Compound & Space group & Functional & Result \\
\hline
rubidium superoxide(001) & Pbca & ML-r²SCAN+U+rVV10 & ionization energy 3.47 eV \\
Cu3Au(111)/tetragonal zirconia-type HfO2(001) stack & - & ML-r²SCAN+rVV10 with HSE06 band edges & electron barrier 1.81 eV \\